Properties predicted by machine learning for known or invented materials (not simulated directly)

Within ML-DFT (r2SCAN), a neutral vacancy on the Nb sublattice (VNb) in HfZr3Nb6Mo5Ru6 (#156) (μ_Nb at the Nb-rich limit) is found to have a formation energy without structural relaxation of 3.58 eV.
C6H20I4Sb2O2V (#14) was studied in ML-r²SCAN shifted to the HSE06 gap + spin-orbit coupling, where its predicted energy difference ΔE (absorption onset minus band gap) equals 0.084 eV.
Within ML-DFT (r2SCAN), Rh3Sr2S2 (#166) is found to have a spectral extent of optical hyperbolicity of 0.114 eV.
Within ML-r²SCAN+U, RaBOF4 (#14) is found to have a zone-center wavenumber νLO of the highest longitudinal mode of 1308 1/cm.
CaSr2TeO6 (R3) was studied in ML-DFT (r2SCAN), where its IIR of the strongest band equals 1459 km/mol.
Within ML-r²SCAN+rVV10 shifted to the HSE06 gap, Na2BiAcS4 (#10) is found to have a predicted energy difference ΔE (absorption onset minus band gap) of 0.468 eV.
Within ML-DFT (r2SCAN), CsHF2 (01-12) (#166) is found to have a filled surface-state position with respect to the VB maximum of 0.170 eV.
Within ML-r²SCAN shifted to the HSE06 gap, GeHSe (#166) is found to have a maximum theoretical PV efficiency for a 0.5-micrometer-thick absorber (direct absorption only) of 16.1 %.
Within ML-hybrid DFT (HSE06), Cs2FeWS4 (#48) is found to have a predicted minimum direct band gap of 1.63 eV.
Within ML-DFT (r2SCAN), Y10Ti9Nb9Ga6C2 (#59) is found to have an imaginary dielectric function ε2 (interband only) at 0.75 eV of 46.1.
Within ML-r²SCAN+rVV10, Pm-3m LaB6(111) on I23 Bi12GeO20(100) is found to have an interface dipole of 0.37 eV.
Within ML-DFT (r2SCAN), MgTiFe4 (P1) is found to have a maximum Drude plasma frequency of 3.36 eV.
Within ML-DFT (r2SCAN), Na2IrF6 (#136) is found to have an energy separation to the next conduction band of 0.00 eV.
BaInAl2 (#63) was studied in ML-DFT (r2SCAN), where its energy of formation including the spin-orbit interaction equals -0.36 eV/atom.
Sc2Al (P63/mmc) was studied in ML-DFT (r2SCAN), where its reflectance R(λ_dip) equals 41.3 %.
Within ML-DFT (r2SCAN), Sr2ZrIn4Pt2Au (#59) is found to have a reflectance at 633 nm of 57.8 %.